{"formula": "amorphous Ge29Sb7Te29S35", "xc": "ML-HSE06", "remark": "a learned potential made the glass", "estimated electronic band gap ignoring tail states [eV]": 1.78}
{"formula": "amorphous Mg75Al18Si7 oxide", "xc": "ML-r²SCAN", "remark": "a learned potential made the glass", "estimated bandgap with tail states [eV]": 3.56}
{"formula": "glassy aluminum silicon yttrium oxynitride (Si/(Al+Si+Y) = 0.45, Y/(Al+Si+Y) = 0.1, N/(N+O) = 0.08)", "xc": "ML-r²SCAN", "remark": "a learned potential made the glass", "estimated bandgap with tail states [eV]": 3.92}
{"formula": "glassy La₀.₅Ta₀.₂₇Si₀.₂₃O₁.₈₈₅", "xc": "ML-r²SCAN", "remark": "a learned potential made the glass", "estimated bandgap with tail states [eV]": 4.20}
{"formula": "amorphous Al58Si31Y11 oxide", "xc": "ML-r²SCAN", "remark": "a learned potential made the glass", "estimated bandgap with tail states [eV]": 4.45}
{"formula": "glassy Ge₀.₃₄Si₀.₁₉As₀.₁₄Se₀.₂₇S₀.₀₆", "xc": "ML-r2SCAN+D3", "remark": "a learned potential made the glass", "estimated electronic band gap ignoring tail states [eV]": 1.41}
{"formula": "amorphous As16Se84", "xc": "ML-r2SCAN+D3", "remark": "a learned potential made the glass", "estimated electronic band gap ignoring tail states [eV]": 1.61}
{"formula": "glassy gallium yttrium oxynitride (Y/(Ga+Y) = 0.17, N/(N+O) = 0.1)", "xc": "ML-r²SCAN", "remark": "a learned potential made the glass", "estimated bandgap with tail states [eV]": 2.96}
{"formula": "glassy Ga₀.₂₇Si₀.₂Te₀.₄₄Se₀.₀₉", "xc": "ML-HSE06", "remark": "a learned potential made the glass", "estimated electronic band gap ignoring tail states [eV]": 1.89}
{"formula": "amorphous Ge91Sc9 oxynitride with 37% N", "xc": "ML-HSE06", "remark": "a learned potential made the glass", "estimated bandgap with tail states [eV]": 3.47}
{"formula": "glassy Mg₀.₆₁Si₀.₂Al₀.₁₉O₁.₂₉₅", "xc": "ML-r²SCAN", "remark": "a learned potential made the glass", "estimated bandgap with tail states [eV]": 3.87}
{"formula": "glassy Te₀.₅₆Ta₀.₄₄O₂.₂₂", "xc": "ML-HSE06", "remark": "a learned potential made the glass", "estimated bandgap with tail states [eV]": 3.76}
{"formula": "amorphous Al43Mg42Ta15 oxide", "xc": "ML-r²SCAN", "remark": "a learned potential made the glass", "estimated bandgap with tail states [eV]": 4.00}
{"formula": "amorphous Si50La27Al23 oxide", "xc": "ML-r²SCAN", "remark": "a learned potential made the glass", "estimated bandgap with tail states [eV]": 4.43}
{"formula": "glassy silicon yttrium oxynitride (Y/(Si+Y) = 0.1, N/(N+O) = 0.09)", "xc": "ML-HSE06", "remark": "a learned potential made the glass", "estimated bandgap with tail states [eV]": 5.13}
{"formula": "glassy germanium aluminum oxynitride (Al/(Ge+Al) = 0.22, N/(N+O) = 0.13)", "xc": "ML-r²SCAN", "remark": "a learned potential made the glass", "estimated bandgap with tail states [eV]": 3.04}
{"formula": "amorphous Ge28As9Te63", "xc": "ML-r2SCAN+D3", "remark": "a learned potential made the glass", "estimated electronic band gap ignoring tail states [eV]": 0.94}
{"formula": "glassy silicon aluminum oxynitride (Al/(Si+Al) = 0.27, N/(N+O) = 0.13)", "xc": "ML-r²SCAN", "remark": "a learned potential made the glass", "estimated bandgap with tail states [eV]": 4.10}
{"formula": "glassy Ge₀.₀₆Si₀.₂₅B₀.₁₄Se₀.₅₅", "xc": "ML-HSE06", "remark": "a learned potential made the glass", "estimated electronic band gap ignoring tail states [eV]": 2.57}
{"formula": "glassy Al₀.₈₆Si₀.₁₄O₁.₅₇", "xc": "ML-HSE06", "remark": "a learned potential made the glass", "estimated bandgap with tail states [eV]": 5.34}
{"formula": "glassy Mg₀.₀₉Ge₀.₅₃Se₀.₃₈", "xc": "ML-HSE06", "remark": "a learned potential made the glass", "estimated electronic band gap ignoring tail states [eV]": 1.75}
{"formula": "amorphous Te49Sr26Al25 oxide", "xc": "ML-HSE06", "remark": "a learned potential made the glass", "estimated bandgap with tail states [eV]": 3.92}
{"formula": "amorphous Si22Ga10Te55Se13", "xc": "ML-r2SCAN+D3", "remark": "a learned potential made the glass", "estimated electronic band gap ignoring tail states [eV]": 1.33}
{"formula": "glassy silicon scandium magnesium oxynitride (Sc/(Si+Sc+Mg) = 0.12, Mg/(Si+Sc+Mg) = 0.09, N/(N+O) = 0.15)", "xc": "ML-HSE06", "remark": "a learned potential made the glass", "estimated bandgap with tail states [eV]": 4.71}
{"formula": "glassy Ge₀.₁₉Si₀.₁₁As₀.₃₄Sb₀.₂₄S₀.₁₂", "xc": "ML-r2SCAN+D3", "remark": "a learned potential made the glass", "estimated electronic band gap ignoring tail states [eV]": 1.21}
{"formula": "glassy Sb₀.₂₂Te₀.₇₈", "xc": "ML-r2SCAN+D3", "remark": "a learned potential made the glass", "estimated electronic band gap ignoring tail states [eV]": 0.85}
{"formula": "glassy Si₀.₀₄As₀.₅₂Se₀.₃₂S₀.₁₂", "xc": "ML-HSE06", "remark": "a learned potential made the glass", "estimated electronic band gap ignoring tail states [eV]": 2.14}
{"formula": "glassy La₀.₁₁Sb₀.₃₁Te₀.₅S₀.₀₈", "xc": "ML-r2SCAN+D3", "remark": "a learned potential made the glass", "estimated electronic band gap ignoring tail states [eV]": 1.27}
{"formula": "glassy Ge₀.₃₉Si₀.₁₈As₀.₃₂S₀.₁₁", "xc": "ML-r2SCAN+D3", "remark": "a learned potential made the glass", "estimated electronic band gap ignoring tail states [eV]": 1.36}
{"formula": "amorphous Ge23Sb12Ga8Te57", "xc": "ML-r2SCAN+D3", "remark": "a learned potential made the glass", "estimated electronic band gap ignoring tail states [eV]": 1.00}
{"formula": "glassy Y₀.₄₄Ta₀.₃₇Si₀.₁₉O₁.₉₆₅", "xc": "ML-r²SCAN", "remark": "a learned potential made the glass", "estimated bandgap with tail states [eV]": 4.04}
{"formula": "glassy silicon strontium oxynitride (Sr/(Si+Sr) = 0.31, N/(N+O) = 0.39)", "xc": "ML-r²SCAN", "remark": "a learned potential made the glass", "estimated bandgap with tail states [eV]": 3.26}